Estimated by a model fitted to DFT

Task: estimate the surrogate HSE06 result for substitutional vanadium on the silicon site complexed with substitutional beryllium on the silicon site in 4H-silicon carbide.
Answer: binding energy Eb (EF at the VBM, positive means attraction) 0.37 eV